Surrogate-model predictions

## MgPd (100) [Pm-3m]/InGaSb2 (100) [P-4m2] [zincblende (110)] interface
surrogate r2SCAN+rVV10 results
remark: this method failed a lab check: work of separation
work of separation W_sep: 2.16 J m⁻²

## cesium hexachloroplatinate (100) [Fm-3m]/Y3TaO7 (010) [C2221] interface
surrogate r2SCAN+rVV10 results
work of separation W_sep: 0.56 J m⁻²

## Fm-3m Ag(100) on F-43m ZrCoBi(110)
surrogate r2SCAN+rVV10 results
remark: this method failed a lab check: work of separation
work of separation W_sep: 1.92 J m⁻²

## K(110) on HfO2(111) (baddeleyite structure)
surrogate r2SCAN+rVV10 results
remark: this method failed a lab check: a work of adhesion's change between two substrates
work of separation W_sep: 0.6 J m⁻²